Surrogate-model predictions

- SiO2 (space group P3221), Se_O bound to a nearest-neighbour O vacancy [-2], α-quartz: ML-r2SCAN rate-limiting migration barrier 4.92 eV